Machine-learning estimates, not calculations

Q: What does ML-r²SCAN+rVV10 give for hexagonal NbAu2 (10-10) grown on trigonal Ni2In3 (01-11)?
A: The separation work is 3.15 J/m^2.

Q: What does ML-r²SCAN+rVV10 give for B2 ErMg (100) grown on bcc Nb (110)?
A: The separation work is 2.88 J/m^2.

Q: What does ML-r²SCAN+rVV10 give for orthorhombic CsCuO (010) grown on monoclinic ZrS3 (001)?
A: The separation work is 0.38 J/m^2.

Q: What does ML-r²SCAN+rVV10 give for Pm-3m MgAu(110) on P21/m ZrSe3(001) (remark: this method failed a lab check: work of separation)?
A: The separation work is 0.97 J/m^2.

Task: estimate the ML-r²SCAN+rVV10 result for fcc Au (110) grown on hexagonal LaZn5 (11-21).
Answer: separation work 2.87 J/m^2

Q: What does ML-r²SCAN+rVV10 give for C15 ZrW2 (111) grown on bcc V (110)?
A: The separation work is 5.72 J/m^2.

Q: What does ML-r²SCAN+rVV10 give for I4/mcm Zr2Si(101) on I4/mmm In(101)?
A: The separation work is 2.34 J/m^2.

Task: estimate the ML-r²SCAN+rVV10 result for hexagonal WC (11-20) grown on β′-NbRu (110).
Answer: separation work 5.14 J/m^2

Q: What does ML-r²SCAN+rVV10 give for monoclinic TiS3 (001) grown on orthorhombic antiperovskite Sr3SiO (100)?
A: The separation work is 1.35 J/m^2.

Q: What does ML-r²SCAN+rVV10 give for a V (110)/C-terminated WC (0001) stack (remark: this method has passed no lab check, and failed one on pairs that react)?
A: The ideal work of separation (W_sep) is 9.37 J/m^2.

Task: estimate the ML-r²SCAN+rVV10 result for orthorhombic FeAl6 (001) grown on orthorhombic AlGaN2 (010) [wurtzite (10-10)] (remark: this method failed a lab check: work of separation).
Answer: separation work 2.25 J/m^2

Task: estimate the ML-r²SCAN+rVV10 result for P4/mmm NbIr(101) on R-3c Ga2O3(0001) (remark: this method failed a lab check: work of separation).
Answer: separation work 2.51 J/m^2

Task: estimate the ML-r²SCAN+rVV10 result for orthorhombic V3B4 (001) grown on marcasite-type CuSe2 (101).
Answer: separation work 3.92 J/m^2

Q: What does ML-r²SCAN+rVV10 give for orthorhombic SiSe2 (100) grown on rhombohedral CuRhO2 (01-12)?
A: The separation work is 0.46 J/m^2.

Task: estimate the ML-r²SCAN+rVV10 result for a Re (0001)/VSi2 (0001) stack (remark: this method has passed no lab check, and failed one on pairs that react).
Answer: ideal work of separation (W_sep) 4.92 J/m^2

Q: What does ML-r²SCAN+rVV10 give for Ce(001) on Al2O3(11−20) (corundum structure) (remark: this method failed a lab check: a work of adhesion's change between two substrates)?
A: The ideal work of separation (W_sep) is 1.84 J/m^2.

Q: What does ML-r²SCAN+rVV10 give for Re(0001) on Ca-ended CaZrO3(010) (orthorhombic perovskite structure) (remark: this method failed a lab check: a work of adhesion's change between two substrates)?
A: The ideal work of separation (W_sep) is 1.13 J/m^2.

Q: What does ML-r²SCAN+rVV10 give for P6/mmm ZrB2(10-11) on P63/mmc GaS(0001) (remark: this method failed a lab check: work of separation)?
A: The separation work is 0.57 J/m^2.

Q: What does ML-r²SCAN+rVV10 give for tetragonal CuBSe2 (101) grown on CsCl-type TlCl (110)?
A: The separation work is 0.56 J/m^2.

Task: estimate the ML-r²SCAN+rVV10 result for cubic HfB12 (110) grown on fcc Ag (100).
Answer: separation work 2.46 J/m^2

Q: What does ML-r²SCAN+rVV10 give for orthorhombic CaTi2O4 (010) grown on cubic TiN (100)?
A: The separation work is 2.28 J/m^2.

Q: What does ML-r²SCAN+rVV10 give for cubic SrPd2 (110) grown on tetragonal ZnGeAs2 (110) (remark: this method failed a lab check: work of separation)?
A: The separation work is 1.82 J/m^2.

Task: estimate the ML-r²SCAN+rVV10 result for monoclinic Ga2O3 (100) grown on rhombohedral SrNiF6 (11-20).
Answer: separation work 0.41 J/m^2

Q: What does ML-r²SCAN+rVV10 give for fcc Ag (110) grown on orthorhombic CoAsS (010) (remark: this method failed a lab check: work of separation)?
A: The separation work is 1.23 J/m^2.